Estimated by a model fitted to DFT

When Y₂BiO₂(103)/titanium hydride (101) is calculated with surrogate r2SCAN+rVV10, the work of separation is 1.24 J m-2.
We ran surrogate r2SCAN+rVV10 on Pm-3m TiTc(110) on Cmcm Fe3Al2Si4(010) and found that its work of separation is 3.92 J m-2.
When P63/mmc WSe2(0001) on R-3m Ba3P2O8(0001) is calculated with surrogate r2SCAN+rVV10, the work of separation is 0.32 J m-2.
We ran surrogate r2SCAN+rVV10 on Pnnm Pd2B(101) on P-43m Cu3NbS4(110) (remark: this method failed a lab check: work of separation) and found that its work of separation is 1.23 J m-2.
We ran surrogate r2SCAN+rVV10 on magnesium(101̄1)/lutetium orthovanadate (110) (remark: this method failed a lab check: work of separation) and found that its work of separation is 1.03 J m-2.
When ruthenium diboride (210) covered by rhodium(001) is calculated with surrogate r2SCAN+rVV10 (remark: this method has passed no lab check, and failed one on pairs that react), the work of separation is 4.45 J m-2.
We ran surrogate r2SCAN+rVV10 on Cmcm CaAg(010) on Fm-3m Li3Sb(111) (remark: this method failed a lab check: work of separation) and found that its work of separation is 0.92 J m-2.
When Ti₂AlN(0001)/ditantalum silicide (112) is calculated with surrogate r2SCAN+rVV10, the work of separation is 4.76 J m-2.
When P4/mmm CoPt(001) on Pnma Sr2Ge(001) is calculated with surrogate r2SCAN+rVV10 (remark: this method failed a lab check: work of separation), the work of separation is 2.53 J m-2.
When praseodymium aluminate (112̄0)/germanium nitride (101̄0) is calculated with surrogate r2SCAN+rVV10, the work of separation is 2.09 J m-2.
When YLF(101) covered by zinc(0001) is calculated with surrogate r2SCAN+rVV10 (remark: this method failed a lab check: a work of adhesion's change between two substrates), the work of separation is 0.3 J m-2.
When platinum diselenide (0001)/dysprosium oxytelluride (101) is calculated with surrogate r2SCAN+rVV10 (remark: this method failed a lab check: work of separation), the work of separation is 0.59 J m-2.